Predictions of a model fitted to DFT for real and hypothetical materials (not simulated directly)

With ML-r2SCAN with HSE06 band edges, we obtain for Mg at the Er position (Mg_Er) in xenotime erbium(III) phosphate (remark: further charges may be stable; 4f levels left out) a transition level ε(0/-) measured from the VBM of 1.3 eV.